monoclinic SbO(S2O7)(SO4) [#4] by ML-r2SCAN+rVV10 → elastic constant (C13) 18 GPa
Y3Pd20P6 [P2] by ML-r2SCAN → elastic constant (C13) 129 GPa
hexagonal K2Sc10Te11S3 [#194] by ML-r2SCAN → elastic constant (C13) 17 GPa
orthorhombic Y5Pd4Ge6 [#71] by ML-r2SCAN → elastic constant (C13) 61 GPa
rhombohedral K5Ge2 [#166] by ML-r2SCAN → elastic constant (C13) 1 GPa
tetragonal ZrV2Au5 [#139] by ML-r2SCAN → elastic constant (C13) 123 GPa
rhombohedral Sn3TaNi8 [#160] by ML-r2SCAN → elastic constant (C13) 126 GPa
ScSn2 [R-3m] by ML-r2SCAN → elastic constant (C13) 40 GPa